Estimates for ideal, clean interfaces

Crystal  Theory  Remark  Ideal work of separation [J/m2]
P-3m1 BaMg2P2(0001) on R-3m Bi2Te2Se(0001)  ML-predicted r²SCAN+rVV10  -  0.55
Ta₂B(101)/ThN(100)  ML-predicted r²SCAN+rVV10  -  3.29
SrS(100)/RuSe₂(100)  ML-predicted r²SCAN+rVV10  -  0.67
P63/mmc Be(0001) on I4/mmm In(110)  ML-predicted r²SCAN+rVV10  -  1.43
InBO₃(101̄4)/tetragonal BaTiO₃(100)  ML-predicted r²SCAN+rVV10  -  1.15
Cu₃Au(111)/Re(0001)  ML-predicted r²SCAN+rVV10  -  4.22
P21212 Pd7Se4(010) on Pna21 CdP2(100)  ML-predicted r²SCAN+rVV10  this method failed a lab check: work of separation  1.55
Pnma Nb2C(100) on Fm-3m NbN(100)  ML-predicted r²SCAN+rVV10  -  3.08
Cmce Ga(100) on P-3m1 TiTe2(0001)  ML-predicted r²SCAN+rVV10  -  0.5
Hf₃AlN(001)/CuScO₂(101̄0)  ML-predicted r²SCAN+rVV10  this method failed a lab check: work of separation  2.31
Cr(100)/MnPt(001)  ML-predicted r²SCAN+rVV10  -  3.72
β-Co(100)/Ba₂NF(101̄4)  ML-predicted r²SCAN+rVV10  this method failed a lab check: work of separation  1.82
Ho(101̄0)/ZrTe(101̄0)  ML-predicted r²SCAN+rVV10  -  1.82
P4/mbm Mo3B2(100) on I4/mmm SrGa4(101)  ML-predicted r²SCAN+rVV10  -  3.28
PtCoO₂(0001)/NiTiO₃(0001)  ML-predicted r²SCAN+rVV10  this method failed a lab check: work of separation  2.9
I41/amd WB(001) on I4/mmm Ba4As2O(001)  ML-predicted r²SCAN+rVV10  this method failed a lab check: work of separation  0.96
Bi₂O₃(010)/LuPO₄(100)  ML-predicted r²SCAN+rVV10  -  0.49
CoPt(100)/CaMoO₄(001)  ML-predicted r²SCAN+rVV10  this method failed a lab check: work of separation  1.38
ScAl₃(110)/AlGaAs₂(100) [zincblende (110)]  ML-predicted r²SCAN+rVV10  this method failed a lab check: work of separation  1.86
Zn(101̄0)/ZrTe₃(001)  ML-predicted r²SCAN+rVV10  -  0.59
InTe(110)/Sr₂In₂O₅(100)  ML-predicted r²SCAN+rVV10  this method failed a lab check: work of separation  1.88
NdZn(100)/Dy(0001)  ML-predicted r²SCAN+rVV10  -  2.42
CaTi₂O₄(001)/TiAlN₂(001) [rock salt (100)]  ML-predicted r²SCAN+rVV10  -  2.22
monoclinic MoO₂(100)/TbHg(100)  ML-predicted r²SCAN+rVV10  -  3.65